Surrogate-model predictions

Task: estimate the estimated HSE06 result for a K atom at an interstitial site beside La replacing a Zr atom in monoclinic ZrO2 (remark: shallow levels aren't counted).
Answer: ε(+1/0) above the valence band maximum 0.6 eV

Q: What does ML-estimated HSE06 give for a Cu atom occupying a C site next to Sb on the C site in diamond (remark: shallow levels aren't counted)?
A: The -1/-2 charge-state transition energy above the VBM is 4.83 eV.

Q: What does ML-predicted HSE06 give for a vacancy left by a missing Zr atom next to Ta on the Zr sublattice in HfZrO4 [Pc] (an ordered alloy) (remark: shallow levels aren't counted)?
A: The transition level above valence band (+1/0) is 1.4 eV.

Task: estimate the surrogate HSE06 result for the Ba_Hf substitutional defect adjacent to interstitial Fe in polar orthorhombic HfO2 [Pca21] (remark: shallow levels aren't counted).
Answer: +2/+1 thermodynamic level (from VBM) 1.39 eV

Task: estimate the ML-HSE06 result for the C_O substitutional defect with a single Sr atom replacing Si as its nearest neighbour in low quartz (SiO2) (remark: shallow levels aren't counted).
Answer: +1/0 level, VBM-referenced 3.8 eV

Q: What does ML-HSE06 give for the S_O-Zn_In pair in InGaZnO4 [P2/m] (an ordered alloy) (remark: shallow levels aren't counted)?
A: The +1/-1 charge-state transition energy above the VBM is 1.6 eV.

Task: estimate the ML-predicted HSE06 result for the nearest-neighbour configuration of the Ni_C substitutional defect and the Li_i defect in 4H-SiC [P63mc] (remark: shallow levels aren't counted).
Answer: thermodynamic charge transition level (+1/0) from the valence band 1.45 eV

Task: estimate the surrogate HSE06 result for the nearest-neighbour pair of interstitial Mn and Co substituting for Ge in diamond-cubic Ge (remark: shallow levels aren't counted).
Answer: +1/0 ionization level above the VBM 0.38 eV

Task: estimate the ML-estimated HSE06 result for Cd on Ga's site next to interstitial Ni in hexagonal GaN (remark: shallow levels aren't counted).
Answer: thermodynamic +1/0 level above the valence band 1.36 eV

Q: What does surrogate HSE06 give for B on Al's site next to a vacancy of O in θ-Al2O3 (remark: shallow levels aren't counted)?
A: The transition level above valence band (0/-1) is 6.5 eV.

Q: What does ML-estimated HSE06 give for K on Si's site next to Nb on Si's site in β-Si3N4 [P63/m] (remark: shallow levels aren't counted)?
A: The (-1/-2) level measured from the valence band maximum is 2.23 eV.

Q: What does ML-HSE06 give for interstitial Fe next to interstitial Na in diamond cubic Si [Fd-3m] (remark: shallow levels aren't counted)?
A: The (+2/+1) level measured from the valence band maximum is 0.33 eV.